Ta12GaFe3O36 in P2 | ML-r2SCANh | electronic permittivity 4.96
InAs₁₋ₓPₓ (x = 0.875)/GaAs₁₋ₓSbₓ (x = 0.375) interface, coherently strained to (001)-oriented AlAs₀.₂₅Sb₀.₇₅ | ML-HSE06 + SOC (remark: this method failed a lab check) | electron barrier from the first layer into the second -0.02 eV
InP/HgₓMg₁₋ₓSe (x = 0.25) interface, coherently strained to (001)-oriented InP | ML-HSE06 + SOC (remark: this method failed a lab check) | hole barrier from the first layer into the second 0.66 eV
W in Pm-3n, isolated Fe impurity | ML-DFT-r2SCAN | heat of solution from its element 0.68 eV